Estimates for ideal, clean interfaces

Pm-3m CuAu3(100) on Pm-3m NdHg(100); ML-r2SCAN+rVV10; work of separation 3.08 J m-2